These calculated values have been blurred a little, so none is exact

approximate HSE06 run on monoclinic HfO2 (space group P21/c), Lu on the Hf sublattice and substitutional Y on the Hf site side by side finished: binding energy (positive if they attract) (between neutral defects) = 1.2 eV